Q: What does ML-DFT-r2SCAN give for Ti3WLa4 in Pm-3m?
A: The Debye temperature is 187 K.

Task: estimate the ML-r²SCAN+U shifted to the HSE06 gap result for SrNi(SeO4)2 in R-3.
Answer: direct absorption at 589 nm 0.0 per μm

Task: estimate the ML-DFT-r2SCAN result for La20Sc10C9S18 in I41/amd.
Answer: Poisson ratio 0.254

Q: What does ML-DFT-r2SCAN give for Na2LiGaAs2 in Cmce?
A: The hole polaron binding is 26.5 meV.

Q: What does ML-r²SCAN+rVV10 give for a-S-Sb-Ge (39 at.% Sb and 12 at.% Ge, balance S) (remark: a learned potential made the glass)?
A: The mean coordination is 2.7.

Task: estimate the ML-DFT-r2SCAN result for Nb2Zr3Sn in P63/mmc.
Answer: reflectance (650 nm) 57.1 %

Task: estimate the ML-r²SCAN+rVV10 result for CaZn2As2 (0001) (P-3m1) grown on La2O2Te (101) (I4/mmm).
Answer: shortest distance across 2.09 Å

Task: estimate the ML-DFT-r2SCAN result for Mn2Ga4Fe3Ag3Ir in R-3.
Answer: states at the Fermi level 0.427 per eV per atom

Q: What does ML-DFT-r2SCAN give for Al4Mo3Zr in Pmm2?
A: The interband ε2 (2 eV) is 22.7.

Task: estimate the ML-DFT-r2SCAN result for LaF3 in P21/m.
Answer: estimated gap slope with log volume -4.06 eV

Q: What does ML-DFT-r2SCAN give for SrNiOS in P4/nmm?
A: The highest phonon frequency is 514 cm-1.

Task: estimate the ML-DFT-r2SCAN result for CaNi6Pt24Pb in P4/mmm.
Answer: permittivity at 633 nm (ε2) 25.3

Q: What does ML-r²SCAN+rVV10 give for KNa2PSe4 in Cc?
A: The hole density of states mass is 2.48 m_e.

Q: What does ML-DFT-r2SCAN give for CaSi2Zn5 in Immm?
A: The interband ε2 (1.5 eV) is 19.9.

Task: estimate the ML-DFT-r2SCAN result for Ru2CrGa in Pnma.
Answer: longitudinal sound speed 5.97 km/s

Q: What does ML-DFT-r2SCAN give for HfMn2 in P6/mmm?
A: The unscreened plasma energy of free electrons is 3.17 eV.

Q: What does ML-r²SCAN+U give for TeMoO4 in Imma (evaluated at temperature T = 300 K)?
A: The median speed (heat carriers) is 2.71 km/s.

Task: estimate the ML-DFT-r2SCAN result for ordered Sr0.75Ca0.25Ir2 in R3m.
Answer: reflectance (633 nm) 72.2 %

Q: What does ML-r²SCAN+rVV10 give for Fr6Br3Cl2 in C2/m?
A: The highest plasma frequency is 0.50 eV.

Task: estimate the ML-DFT-r2SCAN result for CsSrCaNbZnN4 in P-1.
Answer: electron Frohlich coupling 2.09

Q: What does ML-DFT-r2SCAN give for TiZrBiGe in I-4?
A: The elastic constant (C13) is 63 GPa.

Task: estimate the ML-DFT-r2SCAN result for Ca12In3Ga10Ni18Ir2 in Pmmm.
Answer: Curie Weiss temperature 57 K

Q: What does ML-r²SCAN + SOC give for C8H8O14P2Ti4 in P21/c?
A: The conduction spin splitting is 0.0 meV.

Task: estimate the ML-DFT-r2SCAN result for Sc4GeS7 in Pc.
Answer: Debye temperature 401 K